Mo alloyed with Ru (T = 750 K) by ML-r²SCAN → grain boundary segregation free energy -0.93 eV
Ir alloyed with Zr (T = 900 K) by ML-r²SCAN → grain boundary segregation free energy -0.73 eV
Pd alloyed with Co (T = 850 K) by ML-r²SCAN → grain boundary segregation free energy -0.17 eV
Ru alloyed with S (T = 600 K) by ML-r²SCAN → grain boundary segregation free energy -1.67 eV
Ba in Rh at 500 K by ML-r²SCAN → grain boundary segregation free energy -2.18 eV
Ag alloyed with Na (T = 800 K) by ML-r²SCAN → grain boundary segregation free energy -0.24 eV
Cu alloyed with Li (T = 550 K) by ML-r²SCAN → grain boundary segregation free energy -0.24 eV
Au alloyed with Tl (T = 600 K) by ML-r²SCAN → grain boundary segregation free energy -0.38 eV
Co alloyed with I (T = 400 K) by ML-r²SCAN → grain boundary segregation free energy -1.30 eV
Cu alloyed with Sn (T = 650 K) by ML-r²SCAN → grain boundary segregation free energy -0.61 eV
Cu alloyed with Ti (T = 700 K) by ML-r²SCAN → grain boundary segregation free energy -0.43 eV
Sn in Rh at 450 K by ML-r²SCAN → grain boundary segregation free energy -0.56 eV
Au alloyed with Br (T = 600 K) by ML-r²SCAN → grain boundary segregation free energy -0.56 eV
Rh alloyed with O (T = 600 K) by ML-r²SCAN → grain boundary segregation free energy -1.18 eV
Ru alloyed with I (T = 700 K) by ML-r²SCAN → grain boundary segregation free energy -1.42 eV
Al alloyed with In (T = 450 K) by ML-r²SCAN → grain boundary segregation free energy -0.52 eV
N in Mo at 550 K by ML-r²SCAN → grain boundary segregation free energy -2.17 eV
Ag alloyed with Hg (T = 550 K) by ML-r²SCAN → grain boundary segregation free energy -0.14 eV
Al alloyed with Pd (T = 550 K) by ML-r²SCAN → grain boundary segregation free energy -0.38 eV
Mo in Rh at 550 K by ML-r²SCAN → grain boundary segregation free energy -0.17 eV
Al alloyed with Li (T = 800 K) by ML-r²SCAN → grain boundary segregation free energy -0.21 eV
Ga in Ag at 400 K by ML-r²SCAN → grain boundary segregation free energy -0.18 eV
Ga in Rh at 450 K by ML-r²SCAN → grain boundary segregation free energy -0.33 eV
Cu alloyed with Te (T = 450 K) by ML-r²SCAN → grain boundary segregation free energy -0.96 eV
Ta in Ti at 450 K by ML-r²SCAN → grain boundary segregation free energy -0.21 eV
Mo in Ni at 650 K by ML-r²SCAN → grain boundary segregation free energy -0.28 eV
W alloyed with Bi (T = 400 K) by ML-r²SCAN → grain boundary segregation free energy -2.30 eV
Ag alloyed with In (T = 450 K) by ML-r²SCAN → grain boundary segregation free energy -0.14 eV
Rh alloyed with Co (T = 650 K) by ML-r²SCAN → grain boundary segregation free energy -0.18 eV
W alloyed with Ta (T = 400 K) by ML-r²SCAN → grain boundary segregation free energy -0.27 eV
Mo alloyed with Mn (T = 400 K) by ML-r²SCAN → grain boundary segregation free energy -0.44 eV
Te impurity in HCP Co at T = 700 K by ML-r²SCAN → grain boundary segregation free energy -0.76 eV